Mo0.06W0.94F6 possesses an ML-estimated band gap of 5.39 eV.